Within ML-r²SCAN, tetragonal Sr2CuZn4Ga3 (space group P-4m2, tetragonal) is found to have a wavelength (dip in reflectance) of 549 nm.
Within ML-r²SCAN, Nb6CoGa (space group Pm-3) is found to have a longitudinal sound speed of 5.8 km/s.
Within ML-r²SCAN, rhombohedral Ti4Co2NiCu (space group R-3m, rhombohedral) is found to have a Curie Weiss temperature of 448 K.
Within ML-r²SCAN+rVV10, trigonal RbTi8Te16 (space group P-3m1, trigonal) is found to have a colour CIELAB (L*) of 63.
trigonal Sc21Sn8Pt3Rh4 (space group P-31m, trigonal) was studied in ML-r²SCAN, where its density equals 6.3 g/cm³.
rhombohedral CaK6F8 (space group R-3, rhombohedral) was studied in ML-r²SCAN, where its refractive index equals 1.39.
Within ML-r²SCAN+rVV10, the (001) stannite-type Cu2CdGeTe4 surface is found to have a tensile surface stress averaged over directions of 0.1 N/m.
Pm-3m KZnF3(100) on R-3m CuGaO2(01-12) was studied in ML-r²SCAN+rVV10, where its shortest distance across equals 2.0 Å.
Within ML-r²SCAN+rVV10, monoclinic B2FeC (space group Cm, monoclinic) is found to have a rms Fermi velocity of 2.4 ×10⁵ m/s.
PoMnAs (space group P213) was studied in ML-r²SCAN, where its elastic constant (C11) equals 78 GPa.
Within ML-r²SCAN, cubic ZnTm12 (space group Im-3, cubic) is found to have a states at Fermi level of 1.1 per eV per atom.
orthorhombic Zn3Se2S (space group Immm, orthorhombic) was studied in ML-r²SCAN+rVV10, where its volume equals 18 Å³/atom.
Within ML-r²SCAN with HSE06 band edges, P_{Si} in hexagonal Si (space group P63/mmc, hexagonal) (in the growth that favours it most) (remark: further charges may be stable) is found to have a formation energy with Fermi level at valence band top (charge 0) of 0.8 eV.
Within ML-r²SCAN shifted to the HSE06 gap + SOC, hexagonal RbCaYF6 (space group P-6, hexagonal) is found to have a refractive index at long wavelengths of 1.49.
Within ML-r²SCAN+rVV10, monoclinic Dy2Ga3Bi6Pt3Rh4 (space group Pm, monoclinic) is found to have a lowest plasmon of 15 eV.
Within ML-r²SCAN, TiTeO5 (space group C2/c) is found to have a hole Frohlich coupling of 3.1.
TiN(001) on BaWO4(001) (scheelite structure) was studied in ML-r²SCAN+rVV10 (remark: this method failed a lab check), where its work of adhesion (at most twice the metal's surface energy) equals 0.7 J/m².
Within ML-r²SCAN+U, orthorhombic MnS2 (space group Pnnm, orthorhombic) is found to have a magnetisation of 0.57 T.
SnSb2Te4(0001) covered by Ta2GaC(0001) was studied in ML-r²SCAN+rVV10, where its shortest distance across equals 2.7 Å.
Within ML-r²SCAN+rVV10, monoclinic Y6SnGe2Se3 (space group C2/m, monoclinic) is found to have an absorption of a small sphere in water (400 to 700 nm) of 16 μm²/μm³.
Within ML-r²SCAN, orthorhombic Ti3Pt2Mg6 (space group Cmmm, orthorhombic) is found to have a mean sound speed of 3.0 km/s.
Within ML-r²SCAN, monoclinic BaBe2AsP (space group Cc, monoclinic) is found to have a largest longitudinal d of 5 pC/N.
Within ML-r²SCAN, MgNbNiIr (space group F-43m) is found to have an interband ε2 (2 eV) of 20.
trigonal Zr4Bi2PAs (space group P-3m1, trigonal) was studied in ML-r²SCAN, where its rms Fermi velocity equals 4.0 ×10⁵ m/s.